Estimates, from a fitted model

Columns: ML-estimated energy gap [electron-volts]; ML-estimated bulk modulus [GPa]
Na0.85Li0.15CoC4O4 is 3.77 31.8
Na₂S₀.₅W₀.₅O₄ is 4.58 44.3
KFe₂Bi₀.₉₅As₀.₀₅O₅ is 1.85 87
Sn₂Ni(AsO₅)₂ is 3.27 98
strontium tantalum niobium oxide (Sr₀.₅Ta₀.₃Nb₀.₇O₃) is 3.50 122
La3In9Se20Os is 1.13 44.5
ClIn₃O₄ (space group C2/c) is 3.21 104
Mg₀.₄Mn₀.₆GeN₂ (space group Pna2₁) is 2.74 161
BaW₂Se₂O₁₁ is 3.66 44.8
Li₂P₃C₃HO₃ is 3.65 17.5
Ca0.78Sn0.22Se is 1.88 52
LiIn(BrO₃)₄ is 4.89 24.4
Ce0.93Gd0.07O2 is 3.18 203
NaZrNb2N5 is 1.52 172
CsSbTe₃ is 0.81 15.7
HgAlClO2 is 3.66 65
Cs3As1.82Sb0.18Br9 is 2.48 13.0
Na₂ZnSi₂S₆ is 3.72 28.5
potassium sodium iron selenide (K₀.₇₈₄Na₀.₀₁₆Fe₁.₆Se₂) is 0.59 22.3
cobalt manganese sulfide (Co₀.₈Mn₀.₂S) is 1.00 84
KEu3Cs2GeS8 is 1.89 31.8
rubidium tin chloride (RbSn₂Cl₅) is 3.95 17.2
NaTlIn2Se4 is 1.80 29.9
Sr₀.₉₁Ca₀.₀₉CO₃ is 6.60 62
aluminum neodymium sulfide (Al₁.₄Nd₀.₆S₃) is 2.85 66
Cd0.93Ca0.07O is 2.70 138
BPb₆I₀.₂Br₀.₈O₇ is 2.86 37.2
Sn₄.₀₀₈P₂.₇₇₄Si₀.₁₄₆ is 0.70 48.5
tungsten rhodium oxide (W₀.₈Rh₀.₂O₃) is 2.05 77
Pd₀.₂Cl₀.₈S₀.₈₉ is 1.95 10.5
K₃Sn₆Ga₆Al₂As₁₇ is 1.00 51
Na₁.₉₂K₀.₀₈CdGe₂S₆ is 2.76 26.3